compound & symmetry & method & predicted E$_{g}$ [eV] \\
\hline
Sn$_{3}$Ge$_{3}$Bi$_{2}$Sb$_{2}$Se$_{12}$ & R$\bar{3}$m & ML-HSE06+D3 & 0.30 \\
Nb15O37 & Fmmm & ML-HSE & 0.00 \\
Cs$_{2}$PuCl$_{6}$ & P6$_{3}$mc & ML-HSE & 2.76 \\
Li$_{4}$Sc$_{2}$O$_{5}$ & Cmmm & ML-DD-r2SCANH with spin-orbit coupling & 6.71 \\
GdHPo & P$\bar{6}$m2 & ML-HSE & 1.99 \\
LiScO$_{2}$ & Fd$\bar{3}$m & ML-DD-r2SCANH with spin-orbit coupling & 7.10 \\
Sr$_{2}$O(O$_{3}$) & P4$_{2}$ & ML-HSE & 5.05 \\
KBa$_{6}$Na$_{2}$MnMo$_{2}$O$_{16}$ & C2/c & ML-HSE & 1.98 \\
Li$_{3}$LuBr$_{6}$ & C2 & ML-HSE & 5.74 \\
Sn2Be3CeSi4N10 & Pmc21 & ML-HSE & 1.33 \\
La$_{2}$AsN$_{4}$ & Pnma & ML-HSE & 0.00 \\
CoAl$_{5}$(BO$_{3}$)$_{6}$ & P$\bar{3}$ & ML-GW (G0W0 from r2SCAN) & 4.60 \\